Machine-learning estimates, not calculations

Compound & Case & Functional & Binding energy (positive if they attract) (O_N(+1) + W_Ga(0) + e⁻ → O_N–W_Ga(0)) [eV] \\
\hline
wurtzite GaN & O_N substitution paired with tungsten replacing a gallium atom & ML-predicted HSE06 & 0.61 \\